# Predictions of a model fitted to DFT (not calculations)

Cmcm MgTi2O5(001) on Fm-3m SrF2(111)
functional: ML-r2SCAN+rVV10 with HSE06 band edges
barrier height for holes going from MgTi2O5 to SrF2: 2.68 eV

SrTiO3(100) on an AgInS2(101) substrate
functional: ML-r2SCAN+rVV10 with HSE06 band edges
barrier height for holes going from SrTiO3 to AgInS2: -1.71 eV

ZnSnF6(01-12) on a Gd2Ti2O7(100) substrate
functional: ML-r2SCAN+rVV10 with HSE06 band edges
remark: 4f levels left out
barrier height for holes going from ZnSnF6 to Gd2Ti2O7: -2.53 eV

Fm-3m Na2S(110) on Fm-3m Xe(100)
functional: ML-r2SCAN+rVV10 with HSE06 band edges
barrier height for holes going from Na2S to Xe: 2.93 eV